Learned estimates of DFT results for possibly hypothetical materials (not first-principles results):

* antimony telluride (0001) on a titanium dioxide (101) (P4_2/mnm) substrate: ML-r²SCAN+rVV10 with HSE06 band edges valence offset (film less substrate) 2.54 eV
* Hf2Ga (P6_3/mmc): ML-r2SCAN plasma frequency 4.02 eV
* AlInGaPdPt (Cm): ML-r2SCAN plasma frequency 5.90 eV
* (010) Na3AgPd4F12 surface (P1), from the bulk band edges: ML-r2SCAN ionization energy 6.08 eV
* tin niobate (100) on a barium fluoride (110) substrate: ML-r²SCAN+rVV10 with HSE06 band edges valence offset (film less substrate) 3.82 eV
* Na2MgZrSe4 (P2/m): ML-HSE06 predicted band gap 1.38 eV
* crystalline SiRe/a-Al2O3, with 2 interfacial O atoms per nm²: ML-r2SCAN (remark: a learned potential made the glass) unrelaxed work of separation 1.98 J/m²
* Ba2La2SbRh (Fmm2): ML-r²SCAN+rVV10 energy of formation -0.73 eV/atom